# Machine-learning estimates for real and hypothetical materials

Q: What does ML-RPBE give for a (111)-oriented Cu₃Pd surface [No. 221]?
A: The OH adsorption energy (RPBE) is 0.35 eV.

Task: estimate the ML-r²SCAN result for a dilute As solute in Ti [I-43m].
Answer: solution energy relative to the elemental solute -1.93 eV

Q: What does an ML model of a learned potential give for Ti₁₄.₆Si₁₁.₅La₈.₇O₆₅.₂ glass?
A: The mass density is 4.25 g/cm^3.

Q: What does ML-HSE give for a (011)-oriented Gd₂BaO₄ surface [No. 7] (from the bulk band edges)?
A: The valence band maximum below the vacuum level is 5.16 eV.

Q: What does ML-r²SCAN give for a (010)-oriented Ti₄BN surface [No. 65]?
A: The WF is 3.66 eV.

Q: What does ML-r²SCAN+rVV10 with HSE06 band edges give for a film of hexagonal Pt₂B(0001) on trigonal TiS₂(0001) (remark: this method failed a lab check)?
A: The n-type SBH is 0.22 eV.

Q: What does ML-r²SCAN+rVV10 give for ordered Ba₂.₅Ca₀.₅SbN [No. 16]?
A: The shear modulus G is 21.5 GPa.

Task: estimate the ML-r²SCAN+rVV10 with HSE06 band edges result for PdS₂ monolayer in contact with Bi(0001) (remark: this method failed a lab check).
Answer: n-type SBH 0.43 eV